Approximate values: calculated results with some random noise added.

Within the approximate r2SCAN meta-GGA approximation, the upper bound on the 3D migration barrier for interstitial Sn diffusion in alumina (Al2O3) (C2/m, monoclinic, θ-phase, q=+4) (remark: r2SCAN's barrier changed by +0.51 eV from the smaller supercell to the larger, so it may not be converged in the cell's size; In r2SCAN a form with the displaced host atom further from the guest, or the host further rearranged, lies up to 0.4 eV below the lowest compact form; The r2SCAN search in 100 sites also met a path whose top is at only about 1.6 eV) takes the value about 2.9 eV.
Here the upper bound on the 3D migration barrier for diffusion of the Al_{Ni}-V_{Ni} complex in nickel monosilicide (NiSi) (Pnma, orthorhombic, orthorhombic) is given by approximate r2SCAN meta-GGA as about 3.04 eV.
This section concerns interstitial Ta diffusion in tin dioxide (SnO2) (P42/mnm, tetragonal, rutile, q=+5) (remark: r2SCAN's barrier changed by -0.42 eV from the smaller supercell to the larger, so it may not be converged in the cell's size; The lowest form's or the saddle's largest moves, in the smaller cell and then in HSE06, add up to over 0.8 Å, so HSE06's value is less sure), whose upper limit on E_mig for (0 0 1) in-plane diffusion in approximate r2SCAN meta-GGA is 0.88 eV.
In the approximate r2SCAN meta-GGA description of S migration by the interstitial mechanism in Si2N2O (Cmc21, orthorhombic, charge 0), the upper bound on the 3D migration barrier is 3.20 eV.
If you need the upper bound on the 3D migration barrier for Ga migration by the interstitial mechanism in SiC (P63mc, 4H, charge +1), approximate r2SCAN meta-GGA gives about 2.41 eV.
Within the approximate r2SCAN meta-GGA approximation, the upper bound on the 3D migration barrier for interstitial Pt diffusion in IGZO (InGaZnO4) (P2/m, monoclinic, ordered crystalline, q=+2) takes the value 4.0 eV.
At the approximate r2SCAN meta-GGA level, the upper bound on the 3D migration barrier for interstitial W diffusion in zirconium silicate (ZrSiO4) (I41/amd, tetragonal, zircon-type, q=+6) is about 2.0 eV.
For interstitial H diffusion in germanium dioxide (GeO2) (P42/mnm, tetragonal, rutile, q=+1), approximate r2SCAN meta-GGA gives the upper bound on the 3D migration barrier as 2.03 eV.
The approximate r2SCAN meta-GGA prediction for the upper bound on the 3D migration barrier of interstitial Ta diffusion in gallium oxide (Ga2O3) (C2/m, monoclinic, β-phase, q=+5) (remark: In r2SCAN a form with the displaced host atom further from the guest, or the host further rearranged, lies up to 0.3 eV below the lowest compact form; The r2SCAN search in 240 sites also met a path whose top is at only about 1.6 eV) is about 2.6 eV.
